These notes report only estimates from a machine-learned model of what the named methods would give, not calculations or measurements. Some random noise has been added.

The ML-r2SCAN data give the relaxed work of separation for an overlayer of Ni(111) on SnO2(110) (rutile type) with aluminum impurities at 5.8e14 cm⁻² at the buried interface (remark: not checked against measurements) as 2.1 J/m².
Property: incremental binding energy (separate cluster and interstitial minus the combined complex, all neutral); system: the Hf_i defect attached to a vacancy whose nearest neighbours include four C in Si-I; ML-HSE06 value: 5.85 eV.
The short answer is that the ML-r2SCAN segregation energy (dopant energy at the best interface site minus that inside the semiconductor) for the C_i defect at the interface between Ni2Si and Ge(111) (remark: an idealized interface) is -2.2 eV.
Next is a Mo interstitial defect complexed with a Zn interstitial defect in gallium antimonide, where ML-HSE06 puts the binding energy (positive if they attract) (between neutral defects) at about 0.8 eV.
With the ML-r2SCAN functional, the segregation energy (final minus initial energy as the dopant leaves the semiconductor interior for the best interface site) for the HfSi/Ge(110) heterointerface hosting the aluminum-on-Ge substitution (remark: an idealized interface) works out to about -0.7 eV.
Here the pairing energy for neutral defects (energy cost of separating the pair) for a C-for-As substitution paired with an Au-for-B substitution in cubic boron arsenide (F-43m) is given by ML-HSE06 as 1.46 eV.
The table lists the ML-HSE06 overall cluster binding energy (all species neutral, positive when more stable than the fully separated parts) for the dopant-decorated vacancy SSe3V in diamond-cubic Ge (Fd-3m) as 8.5 eV.
Within the ML-HSE06 approximation, the pair binding energy (energy cost of separating the pair) for neutral pair from neutral constituents for a defect pair of Zn replacing Sr and Sb replacing Ti in tetragonal SrTiO$_{3}$ (I4/mcm, No. 140) takes the value 0.5 eV.
